ML-r²SCAN gives ScFe$_2$Al$_4$ (#139) a ρ(300 K) of 29.9 μΩ cm.

ML-r²SCAN with HSE06 band edges predicts that a F-on-O substitution (F$_{\mathrm{O}}$) in Mg$_2$V$_2$O$_7$ (#14) (remark: further charges may be stable) has a donor level (1+/0) above E$_v$ of 2.72 eV.

ML-r²SCAN gives a Mg$_5$Pd$_{10}$Si$_{16}$(110) slab (#216) a surface energy γ of 1.19 J/m^2.

ML-r²SCAN+rVV10 gives Se at infinite dilution in Bi (#166) a solution energy referenced to the solute's elemental chemical potential of -0.08 eV.

ML-r²SCAN+rVV10 predicts that SiNbS$_4$ (#36) has a predicted energy gap of 0.04 eV.

ML-r²SCAN gives a neutral K vacancy (V$_{\mathrm{K}}$) in KBaCoH$_6$ (#216) (K-rich) a formation energy of 2.79 eV.

ML-r²SCAN+rVV10 predicts that glassy aluminum silicon zinc oxide (Al$_{0.5}$Si$_{0.46}$Zn$_{0.04}$O$_{1.71}$) (remark: a learned potential made the glass) has a density (d) of 2.71 g cm⁻³.

an ML model of a learned potential predicts that glassy silicon lanthanum tantalum oxide (Si$_{0.66}$La$_{0.26}$Ta$_{0.08}$O$_{1.91}$) has a mass per unit volume of 3.77 g cm⁻³.

ML-r²SCAN gives melt-quenched amorphous Co-B-Si (7 at.% B and 7 at.% Si, balance Co) (remark: a learned potential made the glass) a density (d) of 8.40 g cm⁻³.

ML-r²SCAN+rVV10 with HSE06 band edges gives TiAl (101) in contact with Si$_3$N$_4$ (10$\bar{1}$0) (α-silicon nitride type) an n-type SBH of 3.47 eV.

ML-r²SCAN+rVV10 with HSE06 band edges gives monolayer ZrNCl on AuAl2(111) (remark: this method failed a lab check) an n-type SBH of 0.11 eV.

ML-r²SCAN gives Sr$_6$Ca$_5$Y$_2$HfO$_{16}$ (#160) an average electron effective mass of 0.73 m₀.

ML-r²SCAN gives glassy SiZrAlON (27.4 at.% Si, 8.7 at.% Zr, 5.4 at.% Al, 15.2 at.% O and 43.3 at.% N) (remark: a learned potential made the glass) a static dielectric constant ε$_0$ of 11.8.

ML-r²SCAN predicts that Cu at infinite dilution in Zr (#194) has a solution energy referenced to the solute's elemental chemical potential of 0.58 eV.

ML-r²SCAN with HSE06 band edges predicts that Sc on Te's site in Y3ScTe6 (R-3) (in the growth that favours it most) (remark: further charges may be stable) has a formation energy with the Fermi level at midgap of 2.79 eV.

ML-r²SCAN+rVV10 gives Zn$_4$B$_8$Pb$_4$S$_5$O$_{15}$ (#14) an average electron effective mass of 0.93 m₀.

ML-r²SCAN predicts that La$_2$ZnGa (#123) has a ΔE$_f$ of -0.47 eV per atom.

ML-r²SCAN predicts that Te$_5$Pd$_2$V$_2$ (#64) has a free-carrier plasma frequency of 1.49 eV.

ML-r²SCAN with HSE06 band edges gives the AlGaAs$_2$ (110)–Ca$_5$Au$_3$ interface (remark: this method failed a lab check) an n-type SBH of 0.77 eV.

ML-r²SCAN+rVV10 with HSE06 band edges predicts that a RuO$_2$ (100) contact to ZnSb$_2$O$_6$ (100) (remark: this method failed a lab check) has an n-type SBH of 0.25 eV.

ML-r²SCAN+rVV10 with HSE06 band edges gives the rhombohedral Al$_2$O$_3$ (0001)/Ca$_3$WO$_6$ (001) heterojunction a hole barrier from Al$_2$O$_3$ into Ca$_3$WO$_6$ of -0.27 eV.

ML-HSE predicts that Sc$_3$CaC$_2$H$_2$F (#186) has a predicted energy gap of 0.93 eV.

ML-r²SCAN predicts that the a-SiO$_2$/crystalline Al$_3$ZrN$_4$ interface (remark: a learned potential made the glass; this method failed a lab check) has an effective work function of 3.32 eV.

ML-r²SCAN predicts that the interchange of one Ni atom and one Co atom in Ce$_2$Co$_{15}$Ni$_2$ (#166) (charge: 0) has an energy required to interchange two atoms on nearby lattice sites of -0.22 eV.